Estimated by a model fitted to DFT

surrogate r2SCAN+rVV10 gives the orthorhombic SrHfO3(010)/cubic SrO(100) interface a work of separation W_sep of 1.16 J/m^2. surrogate r2SCAN+rVV10 predicts that the α-MoB(001)/scheelite-type ZrGeO4(001) interface (remark: this method failed a lab check: work of separation) has a work of separation W_sep of 1.22 J/m^2.